The ML-estimated atomic volume of KLiSiF6 is 13.8 Å³.

The ML-estimated atomic volume of La3Sc2Al3O12 is 13.0 Å³.

The ML-estimated atomic volume of SiHgH2N5 is 12.7 Å³.

The ML-estimated atomic volume of RbAs3H2O9 is 11.8 Å³.